Neural-network predictions for real and hypothetical materials (not simulated directly):

Ca6N2Se3 in Pmc2_1, no. 26 was studied in ML-HSE06, where its estimated bandgap equals 2.58 eV.
The Va(Te)^{0} defect in Na3AgBi4Te2S6 in P1, no. 1 (tellurium chemical potential at its upper limit) was studied in ML-r2SCAN+D4, where its energy of formation equals 1.54 eV.
The Cl(O) defect in orthorhombic CaGe2O5 was studied in ML-HSE06 (remark: further charges may be stable), where its (0/-1) acceptor level above the valence band equals 4.61 eV.
Within ML-r2SCAN+D4, Gd2SiBr2 in R-3m, no. 166 is found to have a formation energy from the elements of -1.58 eV atom⁻¹.
Within ML-r2SCAN+rVV10, a-Mg11.7Al10.1Zr8.6Si8.6O61.1 (remark: a learned potential made the glass) is found to have a Young's modulus (Y) of 117 GPa.
Within ML-r2SCAN+rVV10, C11H19NO8 in P2_1, no. 4 is found to have a hole effective mass mh* of 12.3 m₀.
Within ML-HSE06, NaGdSn38Se8S32 in P1, no. 1 is found to have an estimated bandgap of 1.34 eV.
LiAlGe in F-43m (temperature: 300) was studied in ML-r2SCAN, where its isotope-pure κph at room temperature, averaged over directions (BTE, r2SCAN) equals 20.2 W/m-K.
the Zr3Al/a-HfO2 interface was studied in ML-r2SCAN (remark: a learned potential made the glass), where its unrelaxed W_sep equals 3.33 J/m².
the crystalline AgMoC2/a-HfO2 interface was studied in ML-r2SCAN (remark: a learned potential made the glass), where its unrelaxed W_sep equals 1.45 J/m².
Within ML-r2SCAN with HSE06's shift, amorphous Hf83La17 oxynitride with 12% N (remark: a learned potential made the glass; this method failed a lab check) is found to have an estimated optical gap E_opt from Tauc extrapolation of 4.22 eV.
Within ML-r2SCAN+rVV10, a-NbSi (atomic ratio Nb:Si = 23:77, 2.449 g/cm3) (remark: a learned potential made the glass) is found to have a Young's modulus (Y) of 139 GPa.